Properties predicted by machine learning for real and hypothetical materials (not simulated directly)

ordered Mg₀.₅Cd₀.₅S (space group Cm, No. 8) was studied in ML-r²SCAN, where its below-gap reflectance equals 0.130.